# Machine-learning estimates for known or invented materials (not simulated directly)

Within ML-DFT-r2SCAN, a (10-2) slab of Be2 F8 Na1 Rb3 (P21/c) is found to have an ionization energy of 7.11 eV.

A (10-14) slab of O10 Th2 U1 Y2 (R-3m) was studied in ML-DFT-r2SCAN, where its ionization energy equals 6.20 eV.